Surrogate-model predictions

[ML-estimated HSE06] 3C-SiC, Cl-on-C substitution and the B_Si substitutional defect on neighbouring sites: equilibrium binding energy at the conduction band's bottom = 2.2 eV